formula, space group, case, method, remark, result
LaRu2SiP, I4mm, -, ML-r2SCAN, -, shear modulus 87 GPa
Ga3InP4, I-42m, (2 1 3) face, ML-r2SCAN, -, ionization energy 5.48 eV
Sr3Zn2Bi3Pt2, P4/m, (121) surface, ML-r2SCAN, -, adsorption energy of F by r2SCAN -1.89 eV
Na2LiRh3S6, P21/c, -, ML-HSE06, -, estimated band gap 1.95 eV
body-centered cubic V(100)/rhombohedral InGaZnO4(11-20) Schottky contact, -, -, ML-r2SCAN+rVV10 with HSE06 band edges, this method failed a lab check, electron barrier -0.12 eV
Mg4Pa2O9, P-3c1, (10-10) surface, ML-r2SCAN+rVV10, -, ionization energy 5.73 eV
SmZrN2, R-3m, -, ML-r2SCAN, -, bulk modulus 208 GPa
Ag2As2O7, C2/c, -, ML-r2SCAN and HSE06, -, static permittivity 8.0
Th3Ni3Bi4, I-43d, -, ML-r2SCAN, -, mean lattice thermal conductivity with one isotope of each element at 300 K by the Boltzmann equation in r2SCAN 3.02 W/(m K)
Ir(111) coating on SrO-terminated SrTiO3(001), -, -, ML-r2SCAN+rVV10 with HSE06 band edges, -, electron barrier 1.84 eV
Mg(0001) coating on quartz-type GeO2(0001), -, -, ML-r2SCAN+rVV10, this method failed a lab check, work of separation 1.45 J/m²
Bi4V2O11, P-1, vanadium vacancy (Vac_V), ML-r2SCAN with HSE06 band edges, further charges may be stable, transition level above valence band (+1/0) 0.75 eV
Cu3(SO3)2Cl2, P-1, -, ML-r2SCAN, -, mean electron mass 9.9 m_e
Pd12GaMn3, Pmmm, -, ML-r2SCAN, -, bulk modulus 167 GPa
Au2ZrOSe4, P21, -, ML-HSE06, -, estimated band gap 1.09 eV
MgCd4O5, I-4, "(1 1 0) face, from the bulk band edges", ML-r2SCAN, -, ionization energy 5.89 eV